Machine-learning estimates, not calculations

According to ML-predicted r2SCAN+rVV10, Fm-3m LaH2(110) on F-43m CdTe(110) (remark: this method failed a lab check: work of separation) has a work of separation of 0.98 J/m².

At the ML-predicted r2SCAN+rVV10 level, Hf2N2S (0001) on a SrF2 (111) substrate shows a work of separation of 0.6 J/m².

At the ML-predicted r2SCAN+rVV10 level, LaFeO3 (100) on a ZnSe (110) substrate shows a work of separation of 1.21 J/m².

At the ML-predicted r2SCAN+rVV10 level, the Re (0001)–TaN-terminated tungsten carbide-structured TaN (10−11) interface (remark: this method has passed no lab check, and failed one on pairs that react) shows a work of separation of 4.07 J/m².